{"compound": "a-Ga2O3-In2O3 (46 mol% In2O3, balance Ga2O3)", "method": "ML-r²SCAN", "remark": "a learned potential made the glass", "static dielectric constant": 13.7}
{"compound": "a-In2O3-MgO-GeO2 (molar ratio 83.5:9.2:7.3)", "method": "ML-r²SCAN", "remark": "a learned potential made the glass", "static dielectric constant": 15.6}
{"compound": "a-Se72Ge16Ta12", "method": "ML-r²SCAN", "remark": "a learned potential made the glass", "static dielectric constant": 10.0}
{"compound": "a-Se54Ge36In10", "method": "ML-r²SCAN", "remark": "a learned potential made the glass", "static dielectric constant": 20.4}
{"compound": "a-Si85O10N5 (2.249 g/cm3)", "method": "ML-r²SCAN", "remark": "a learned potential made the glass", "static dielectric constant": 14.7}
{"compound": "a-Al2O3–GeO2–Ta2O5 (37.7 mol% Al2O3, 46.2 mol% GeO2, 16.2 mol% Ta2O5)", "method": "ML-r²SCAN", "remark": "a learned potential made the glass", "static dielectric constant": 9.7}
{"compound": "a-ZnO–Ga2O3–HfO2 (65 mol% ZnO, 22.7 mol% Ga2O3, 12.3 mol% HfO2)", "method": "ML-r²SCAN", "remark": "a learned potential made the glass", "static dielectric constant": 13.2}
{"compound": "a-SiO2–Bi2O3–Al2O3–B2O3 (63.9 mol% SiO2, 21.8 mol% Bi2O3, 6.8 mol% Al2O3, 7.5 mol% B2O3)", "method": "ML-r²SCAN", "remark": "a learned potential made the glass", "static dielectric constant": 9.3}
{"compound": "a-B2O3–Nb2O5 (73 mol% B2O3, 27 mol% Nb2O5)", "method": "ML-r²SCAN", "remark": "a learned potential made the glass", "static dielectric constant": 7.5}
{"compound": "a-Al2O3–SiO2–CaO (48.1 mol% Al2O3, 43 mol% SiO2, 8.9 mol% CaO)", "method": "ML-r²SCAN", "remark": "a learned potential made the glass", "static dielectric constant": 7.22}
{"compound": "amorphous As73Zn27 oxide", "method": "ML-r²SCAN", "remark": "a learned potential made the glass", "static dielectric constant": 9.3}
{"compound": "amorphous In2O3/ZnO-doped SnO2 (7.5 mol% In2O3 and 4.3 mol% ZnO)", "method": "ML-r²SCAN", "remark": "a learned potential made the glass", "static dielectric constant": 14.9}
{"compound": "a-La2O3-Nb2O5 (molar ratio 81:19)", "method": "ML-r²SCAN", "remark": "a learned potential made the glass", "static dielectric constant": 25.7}
{"compound": "a-Ta2O5–SrO–GeO2 (41.8 mol% Ta2O5, 34 mol% SrO, 24.1 mol% GeO2)", "method": "ML-r²SCAN", "remark": "a learned potential made the glass", "static dielectric constant": 14.7}
{"compound": "a-HfO2–ZnO–SiO2 (51 mol% HfO2, 37 mol% ZnO, 12 mol% SiO2)", "method": "ML-r²SCAN", "remark": "a learned potential made the glass", "static dielectric constant": 15.3}
{"compound": "a-Si0.79Y0.17Zr0.04O0.77N0.77", "method": "ML-r²SCAN", "remark": "a learned potential made the glass", "static dielectric constant": 9.5}
{"compound": "amorphous Ti33Sb43Ga24", "method": "ML-r²SCAN", "remark": "a learned potential made the glass", "static dielectric constant": 22.1}
{"compound": "a-SiO2–Y2O3–SrO (55.3 mol% SiO2, 17.6 mol% Y2O3, 27.1 mol% SrO)", "method": "ML-r²SCAN", "remark": "a learned potential made the glass", "static dielectric constant": 10.3}
{"compound": "amorphous Mo93Al7 oxynitride with 50% N", "method": "ML-r²SCAN", "remark": "a learned potential made the glass", "static dielectric constant": 21.6}
{"compound": "a-Al2O3–HfO2 (48.1 mol% Al2O3, 51.9 mol% HfO2)", "method": "ML-r²SCAN", "remark": "a learned potential made the glass", "static dielectric constant": 12.3}
{"compound": "amorphous Ge30As25Sb27Se18", "method": "ML-r²SCAN", "remark": "a learned potential made the glass", "static dielectric constant": 26.4}
{"compound": "a-Si0.51Mg0.32Y0.17O1.16N0.29", "method": "ML-r²SCAN", "remark": "a learned potential made the glass", "static dielectric constant": 9.6}
{"compound": "a-Al2O3–SnO2–ZnO (25.8 mol% Al2O3, 42.8 mol% SnO2, 31.4 mol% ZnO)", "method": "ML-r²SCAN", "remark": "a learned potential made the glass", "static dielectric constant": 12.0}
{"compound": "a-S44Si35Sb12Zn9", "method": "ML-r²SCAN", "remark": "a learned potential made the glass", "static dielectric constant": 10.1}
{"compound": "a-SnO2–In2O3–Ga2O3–Al2O3 (71.8 mol% SnO2, 9.6 mol% In2O3, 9.6 mol% Ga2O3, 9 mol% Al2O3)", "method": "ML-r²SCAN", "remark": "a learned potential made the glass", "static dielectric constant": 13.8}
{"compound": "amorphous Hf81Ti12Al7 oxide", "method": "ML-r²SCAN", "remark": "a learned potential made the glass", "static dielectric constant": 19.4}
{"compound": "a-ZnO–ZrO2 (73 mol% ZnO, 27 mol% ZrO2)", "method": "ML-r²SCAN", "remark": "a learned potential made the glass", "static dielectric constant": 16.7}
{"compound": "a-Te65Si19In16", "method": "ML-r²SCAN", "remark": "a learned potential made the glass", "static dielectric constant": 15.3}
{"compound": "a-HfO2–GeO2–Ga2O3 (62.6 mol% HfO2, 25.7 mol% GeO2, 11.7 mol% Ga2O3)", "method": "ML-r²SCAN", "remark": "a learned potential made the glass", "static dielectric constant": 14.4}
{"compound": "a-SiO2-Ga2O3-SnO2 (molar ratio 83.5:9.9:6.6)", "method": "ML-r²SCAN", "remark": "a learned potential made the glass", "static dielectric constant": 4.90}
{"compound": "a-HfO2–BaO–SiO2–Al2O3 (68 mol% HfO2, 19.6 mol% BaO, 9.3 mol% SiO2, 3.1 mol% Al2O3)", "method": "ML-r²SCAN", "remark": "a learned potential made the glass", "static dielectric constant": 15.1}
{"compound": "a-HfO2–MgO–La2O3–Ta2O5 (54.2 mol% HfO2, 25.3 mol% MgO, 11.4 mol% La2O3, 9 mol% Ta2O5)", "method": "ML-r²SCAN", "remark": "a learned potential made the glass", "static dielectric constant": 19.4}